Ge7TiO16 (space group Immm, No. 71) was studied in ML-HSE, where its estimated bandgap energy equals 3.75 eV.
wurtz-stannite CCdTS was studied in ML-GW (G0W0 from r²SCAN), where its estimated bandgap energy equals 0.55 eV.
Within ML-HSE, PbZr4Se8 (space group R-3m, No. 166) is found to have an estimated bandgap energy of 0.00 eV.
Within ML-HSE, C18H14N2O4 (space group P-1, No. 2) is found to have an estimated bandgap energy of 3.22 eV.
RbNa2SnF8 (space group P2/m, No. 10) was studied in ML-HSE, where its estimated bandgap energy equals 4.51 eV.
Ca5Co2N6 (space group C2/c) was studied in ML-HSE, where its estimated bandgap energy equals 1.46 eV.
Within ML-HSE, ordered Na0.5K0.5AlTe2 (space group I422, No. 97) is found to have an estimated bandgap energy of 2.42 eV.
SrGa2Ge2O8 (space group P21/c) was studied in ML-HSE, where its estimated bandgap energy equals 5.19 eV.
Within ML-HSE, Cs6CdNiRuF14 (space group P-1, No. 2) is found to have an estimated bandgap energy of 2.56 eV.
Within ML-HSE, SrF2Sb4 (space group Fddd) is found to have an estimated bandgap energy of 0.34 eV.
Within ML-HSE, La9Al4In3Se24 (space group C2/m, No. 12) is found to have an estimated bandgap energy of 2.15 eV.
Within ML-G0W0 with spin-orbit coupling, Sr2Sn2O7 (space group Imma) is found to have an estimated bandgap energy of 3.38 eV.
Within ML-HSE, Zn3Co3Cu3O11 (space group P-1, No. 2) is found to have an estimated bandgap energy of 1.56 eV.
Within ML-HSE, KMnC2O8 (space group P-1) is found to have an estimated bandgap energy of 1.07 eV.
Within ML-HSE, Cs4EuMg3F12 (space group P2221) is found to have an estimated bandgap energy of 3.23 eV.
CaCoF4 (space group Cmc2_1, No. 36) was studied in ML-HSE, where its estimated bandgap energy equals 5.21 eV.
Within ML-HSE, Ti2SnMo2P8O31 (space group Cm, No. 8) is found to have an estimated bandgap energy of 2.04 eV.
Within ML-HSE, Ra2Na9Li4BiTe6Se (space group P63/mmc) is found to have an estimated bandgap energy of 1.92 eV.
C14H8ZnN6O2 (space group P-1, No. 2) was studied in ML-HSE, where its estimated bandgap energy equals 3.69 eV.
Co2AsN (space group Pmmn, No. 59) was studied in ML-HSE, where its estimated bandgap energy equals 0.00 eV.
gallium orthophosphate (space group P2/c, No. 13) was studied in ML-G0W0 with spin-orbit coupling, where its estimated bandgap energy equals 8.23 eV.
RbScTe2O8 (space group P2/c) was studied in ML-HSE, where its estimated bandgap energy equals 3.79 eV.
Within ML-HSE, Na4Zn3Y3O12Cl (space group P-43n, No. 218) is found to have an estimated bandgap energy of 3.60 eV.
Within ML-HSE, Li7CaPr7Sb2Te18 (space group P2/m, No. 10) (remark: 4f levels left out) is found to have an estimated bandgap energy of 1.44 eV.
sodium trivanadate (space group Ia-3, No. 206) was studied in ML-HSE, where its estimated bandgap energy equals 3.19 eV.
Within ML-HSE, CsKCdI4 (space group P2_1/m, No. 11) is found to have an estimated bandgap energy of 3.79 eV.
Within ML-HSE, NiAu2 (space group P-62m, No. 189) is found to have an estimated bandgap energy of 0.00 eV.
Within ML-HSE, RbLiGeSe2 (space group I222, No. 23) is found to have an estimated bandgap energy of 2.34 eV.
Within ML-HSE, KSrCaYTe4 (space group R3m) is found to have an estimated bandgap energy of 1.93 eV.
K2CaBi2 (space group Cmce) was studied in ML-HSE, where its estimated bandgap energy equals 0.61 eV.
Within ML-HSE, C5H4N2O4Pb (space group P2_1/c, No. 14) is found to have an estimated bandgap energy of 3.92 eV.
Within an ML model of an optimally tuned hybrid with spin-orbit coupling, Zn2Cd2NiGeP10 (space group Ibam, No. 72) is found to have an estimated bandgap energy of 0.82 eV.